Learned estimates of DFT results for known or invented materials (not first-principles results).

Within ML-r2SCAN+rVV10, the (0 1 0) SnSr2Sb2 surface (space group Ibam) is found to have a VBM depth below vacuum of 3.47 eV.
the (1 1 1) SnNi3 surface (space group Pm-3m) was studied in ML-r2SCAN, where its work function equals 4.71 eV.
Within ML-r2SCAN, Li3As8H3O23 (space group P-1) is found to have a me* of 0.52 m0.
A Co-for-U substitution (Co_U) in K2UO4 (potassium uranate) (space group I4/mmm) (growth conditions most conducive to defect formation) was studied in ML-r2SCAN with HSE06 band edges (remark: further charges may be stable), where its formation energy with the Fermi level at midgap equals 2.52 eV.
Zr2Ti6N8Te (space group R-3m) was studied in ML-r2SCAN, where its bare plasma frequency ωpl equals 3.92 eV.
Within ML-r2SCAN, Zr3Rh4Ta (space group R-3m) is found to have a predicted band gap of 0.00 eV.
Within ML-r2SCAN, the a-SiO2/a-HfO2 heterostructure with a ternary oxide interlayer of 50 cation% B and 50 cation% Sm (remark: a learned potential made the glass; this method failed a lab check; the HfO2 is largely crystalline) is found to have a gate threshold voltage shift of -0.336 V.
Within ML-r2SCAN, amorphous Si41Hf36Na23 oxide (remark: a learned potential made the glass) is found to have a DC dielectric constant of 9.0.
Zn2BeS3 (space group Cmc21) was studied in ML-r2SCAN, where its E_form equals -1.05 eV atom⁻¹.
AlSeS glass (atomic ratio Al:Se:S = 48:39:13) was studied in ML-r2SCAN+D3 (remark: a learned potential made the glass), where its formation energy per atom (ΔEf) equals -0.94 eV atom⁻¹.
Within ML-r2SCAN+rVV10, quasi-harmonic to first order, Ba3Si (space group Pnma) is found to have a direction-averaged linear expansion coefficient αL(300 K) computed with the r2SCAN functional of 17.8 ppm/°C.
the interface of GaAs with In0.125Al0.875As, coherently strained to (110)-oriented Ge was studied in ML-HSE06 with spin–orbit coupling (remark: this method failed a lab check), where its valence band offset ΔEv (positive if lower in In0.125Al0.875As) equals 0.43 eV.